- Fe2InGe [P4/mmm]: ML-r2SCAN imaginary part of the dielectric constant due to interband transitions at 0.5 eV 47
- tetragonal V2Pt9Al [P4/mmm, no. 123]: ML-r2SCAN maximum ρλ over the transport axes 27.2 ×10⁻¹⁶ Ω m²
- Cd2Ge2AsP3 [C2], interstitial F: ML-r2SCAN, against HSE06's band edges energy separation between the deepest defect level and the nearest band edge 0.316 eV
- monoclinic Ba3Fe4Ru2Ge6 [C2/m, no. 12]: ML-r2SCAN reflectance (λ = 450 nm) 42.6 %